1. Sr2GaSbO6 [P21/c]: ML-r2SCAN+U shifted to the HSE06 gap direct absorption edge (α = 10 μm⁻¹) 4.77 eV
2. K₂PaSbO₆ [R3̄]: ML-r2SCAN shifted to the HSE06 gap direct absorption edge (α = 10 μm⁻¹) 5.56 eV
3. Cs₃RbGe₂At₃I₉ [P2/m]: ML-r2SCAN+rVV10 shifted to the HSE06 gap direct absorption edge (α = 10 μm⁻¹) 2.10 eV
4. Na₆SrO₆ [R3̄]: ML-r2SCAN shifted to the HSE06 gap direct absorption edge (α = 10 μm⁻¹) 4.43 eV
5. HfZn14Br4F28 [P-6]: ML-r2SCAN shifted to the HSE06 gap + SOC direct absorption edge (α = 10 μm⁻¹) 6.17 eV
6. Mg₃Se₂S [Cc]: ML-r2SCAN shifted to the HSE06 gap direct absorption edge (α = 10 μm⁻¹) 4.92 eV
7. RhAsS [Pmn2₁]: ML-r2SCAN shifted to the HSE06 gap direct absorption edge (α = 10 μm⁻¹) 2.06 eV
8. Na₂PdP₂O₇ [C2/c]: ML-r2SCAN shifted to the HSE06 gap direct absorption edge (α = 10 μm⁻¹) 5.17 eV
9. SrY2TiO6 [P21/c]: ML-r2SCAN shifted to the HSE06 gap direct absorption edge (α = 10 μm⁻¹) 5.34 eV
10. C₈H₁₈O₄S₄ [C2/c]: ML-r2SCAN+rVV10 shifted to the HSE06 gap direct absorption edge (α = 10 μm⁻¹) 5.78 eV
11. AsTeF [Pbca]: ML-r2SCAN+rVV10 shifted to the HSE06 gap direct absorption edge (α = 10 μm⁻¹) 2.24 eV
12. C14H24Cu2O22 [P-1]: ML-r2SCAN+rVV10 shifted to the HSE06 gap direct absorption edge (α = 10 μm⁻¹) 5.43 eV
13. Li₂ZnCeO₄ [P2/m]: ML-r2SCAN shifted to the HSE06 gap direct absorption edge (α = 10 μm⁻¹) 4.51 eV
14. Ca2OsClO6 [C2/m]: ML-r2SCAN shifted to the HSE06 gap direct absorption edge (α = 10 μm⁻¹) 1.90 eV
15. cesium hexachloroselenate(IV) [Fm3̄m]: ML-r2SCAN+rVV10 shifted to the HSE06 gap direct absorption edge (α = 10 μm⁻¹) 3.58 eV
16. C₂₈H₁₆Cu₂F₈P₂O₁₀ [P1̄]: ML-r2SCAN+rVV10 shifted to the HSE06 gap direct absorption edge (α = 10 μm⁻¹) 4.48 eV
17. C10H14Se2O3 [P-1]: ML-r2SCAN+rVV10 shifted to the HSE06 gap direct absorption edge (α = 10 μm⁻¹) 4.57 eV
18. MgGa2Se2O2 [R-3m]: ML-r2SCAN+rVV10 shifted to the HSE06 gap direct absorption edge (α = 10 μm⁻¹) 4.12 eV
19. NH₄ZrSnF₇ [Pmna]: ML-r2SCAN shifted to the HSE06 gap direct absorption edge (α = 10 μm⁻¹) 5.73 eV
20. Pr₆Hf₂O₆S₇ [P2₁/m]: ML-r2SCAN shifted to the HSE06 gap direct absorption edge (α = 10 μm⁻¹) 3.98 eV
21. Pb2MnN2Se2 [C2/m]: ML-r2SCAN shifted to the HSE06 gap direct absorption edge (α = 10 μm⁻¹) 1.91 eV
22. Sr₂Ca₄Mg₃Sb₂As₄ [P3̄m1]: ML-r2SCAN+rVV10 shifted to the HSE06 gap direct absorption edge (α = 10 μm⁻¹) 2.57 eV
23. Tl₃LaF₇ [Cm]: ML-r2SCAN shifted to the HSE06 gap direct absorption edge (α = 10 μm⁻¹) 2.81 eV
24. Na₂Co₂B₁₂S₂₁ [C2/c]: ML-r2SCAN+U shifted to the HSE06 gap direct absorption edge (α = 10 μm⁻¹) 3.72 eV